Estimates, from a fitted model

Columns: ML-estimated lattice thermal conductivity κ_L [W/(m K)]; ML-estimated melting point [K]; ML-estimated formation enthalpy [eV/atom]
trigonal Sb2YZn2 [P-3m1, No. 164]: 3.0 1249 -0.55
La0.89Fe4P3.005Sn9.015: 1.8 1119 -0.30
Au2BeSn intermetallic: 2.3 999 -0.18